According to ML-DFT-r2SCAN, tetragonal Ca2CoPdAu (space group #123) has a G-modulus of 28.0 GPa.
According to ML-DFT-r2SCAN, the Tl impurity in Cu at T = 400 K has a Gibbs free energy of grain boundary segregation of -0.77 eV.
At the ML-r²SCAN+rVV10 level, the (010) surface plane of orthorhombic Ti3IrN2O2 (space group #47) shows an E_surf of 1.37 J/m².
According to ML-r²SCAN+U+rVV10, tetragonal Mn2Cr3Ge4TeS2O18 (space group #120) has a compression modulus of 137 GPa.